Formula & Functional & Remark & Barrier height Φ$_{Bn}$ [eV] \\
\hline
film of GdB$_{2}$ on ZnTe(110) & ML-r2SCAN with HSE06 band edges & this method failed a lab check; 4f levels left out & 0.9 \\